Approximate values from a learned model for real and hypothetical materials (not simulated directly)

crystal; symmetry; functional; valence-band hole effective mass [m_e]
CrF6Mg2W; P1, triclinic; ML-r²SCAN+U; 14
O56OsS7Te16; Pm, monoclinic; ML-r²SCAN+rVV10; 12